Calculated results with some random noise added

{"compound": "4H-SiC", "space_group": "P63mc", "system": "nearest-neighbor pair of a Be atom occupying a Si site and B substituting for Si", "method": "approximate HSE06", "defect-pair binding energy for B_Si(-1) + Be_Si(-1) → B_Si–Be_Si(-2) [eV]": -0.32}
{"compound": "monoclinic HfO2", "system": "Ba_Hf-Si_Hf complex", "method": "approximate HSE06", "remark": "the host may rearrange around Ba_Hf–Si_Hf(0); the host may rearrange around Ba_Hf(0)", "binding energy (positive if they attract) (between neutral defects) [eV]": 1.7}
{"compound": "low quartz (SiO2)", "system": "complex of C replacing a Si atom and a missing Si atom", "method": "approximate HSE06", "remark": "C_Si–v_Si(0) may not be converged; C_Si–v_Si can rearrange into a lower defect", "binding energy for all-neutral constituents [eV]": 0.89}
{"compound": "rutile SnO2", "system": "one N atom in place of a host O atom adjacent to the H_i defect", "method": "approximate HSE06", "neutral complex dissociation energy [eV]": 2.67}
{"compound": "2H-MoS2", "system": "H_i interstitial beside a molybdenum vacancy", "method": "approximate HSE06", "remark": "v_Mo–H_i(-3) may not be converged", "binding energy for v_Mo(-2) + H_i(-1) → v_Mo–H_i(-3) [eV]": 1.71}
{"compound": "zinc-blende GaP", "space_group": "F-43m", "system": "Si_Ga substitutional defect and a single Si atom replacing Ga on neighbouring sites", "method": "approximate HSE06", "binding energy (positive if they attract) (Si_Ga(+1) + Si_Ga(+1) + 2 e⁻ → Si_Ga–Si_Ga(0)) [eV]": 0.78}
{"compound": "germanium", "system": "single C atom replacing Ge directly beside an extra H atom between lattice sites", "method": "approximate HSE06", "binding energy in the neutral charge state [eV]": 1.36}
{"compound": "zinc-blende GaAs", "space_group": "F-43m", "system": "Si in place of one Ga atom next to a Si_Ga substitution", "method": "approximate HSE06", "neutral complex dissociation energy [eV]": -0.53}
{"compound": "α-Al2O3", "space_group": "R-3c", "system": "C on Al's site next to interstitial H", "method": "approximate HSE06", "remark": "the host may rearrange around C_Al–H_i(-3); the host may rearrange around C_Al(-2)", "complex binding energy, C_Al(-2) + H_i(-1) → C_Al–H_i(-3) [eV]": 3.09}
{"compound": "β-Ga2O3", "space_group": "C2/m", "system": "Li on the Ga sublattice paired with an empty O lattice site at nearest-neighbour distance", "method": "approximate HSE06", "reaction energy gain for Li_Ga(-2) + v_O(+2) → Li_Ga–v_O(0) [eV]": 2.01}
{"compound": "2H-WS2", "space_group": "P63/mmc", "system": "complex of Cl on the S site and Cl on the S site", "method": "approximate HSE06", "remark": "Cl_S–Cl_S(+2) has its parts in two layers", "binding energy (positive if they attract) (Cl_S(+1) + Cl_S(+1) → Cl_S–Cl_S(+2)) [eV]": -0.02}
{"compound": "wurtzite GaN", "system": "B_Ga substitutional defect in the first coordination shell of Cd occupying one Ga site", "method": "approximate HSE06", "neutral complex dissociation energy [eV]": 0.21}
{"compound": "bixbyite In2O3", "system": "first-neighbour pair formed by interstitial H and a single O vacancy", "method": "approximate HSE06", "remark": "the atom fills the vacancy", "complex binding energy for total charge +1 [eV]": 0.4}
{"compound": "wurtzite AlN", "space_group": "P63mc", "system": "first-neighbour pair formed by the Zn-on-Al substitution and one Ca atom in place of a host Al atom", "method": "approximate HSE06", "pair binding energy at total charge -1 [eV]": 0.59}
{"compound": "zinc-blende BAs", "system": "nearest-neighbour configuration of As on the B sublattice and a single Si atom replacing B", "method": "approximate HSE06", "defect-pair binding energy for As_B(0) + Si_B(+1) + e⁻ → As_B–Si_B(0) [eV]": 0.32}
{"compound": "cuprite (Cu2O)", "system": "N on O's site next to N on O's site", "method": "approximate HSE06", "binding energy (positive if they attract) (N_O(0) + N_O(+1) → N_O–N_O(+1)) [eV]": -0.06}
{"compound": "tetragonal SrTiO3", "system": "Nb_Ti-V_O pair", "method": "approximate HSE06", "remark": "sensitive to the host's soft mode; the perfect host can distort, which the reference lacks", "neutral-state association energy [eV]": -0.36}
{"compound": "zinc-blende InP", "system": "vacant In site directly beside a single Si atom replacing In", "method": "approximate HSE06", "remark": "Si_In–v_In can rearrange into a lower defect; v_In can rearrange into a lower defect", "binding energy (positive if they attract) (Si_In(+1) + v_In(-3) → Si_In–v_In(-2)) [eV]": 0.59}
{"compound": "hafnon, HfSiO4", "system": "one H atom in an interstitial position immediately neighbouring an empty O lattice site", "method": "approximate HSE06", "Fermi-level-dependent binding energy at the valence band's top [eV]": -0.01}
{"compound": "argutite (GeO2)", "system": "Si on Ge's site next to interstitial H", "method": "approximate HSE06", "defect-pair binding energy for Si_Ge(0) + H_i(+1) → Si_Ge–H_i(+1) [eV]": -0.29}
{"compound": "diamond", "system": "O substituting for C beside Be at a C site", "method": "approximate HSE06", "binding energy of the neutral pair [eV]": 6.82}
{"compound": "monoclinic ZrO2", "system": "vacancy left by a missing O atom in the first coordination shell of Ge at a site normally held by Zr", "method": "approximate HSE06", "binding energy of the +2 complex [eV]": 1}
{"compound": "CuAu-I ordered InGaAs2", "space_group": "P-4m2", "system": "Si on Ga's site next to Si on In's site, an ordered alloy", "method": "approximate HSE06", "remark": "Si_Ga–Si_In(+2) can rearrange into a lower defect", "binding energy with pair and constituents neutral [eV]": -0.39}
{"compound": "MgO", "space_group": "Fm-3m", "system": "complex of gallium substituting for magnesium and gallium substituting for magnesium", "method": "approximate HSE06", "neutral-state association energy [eV]": 0.94}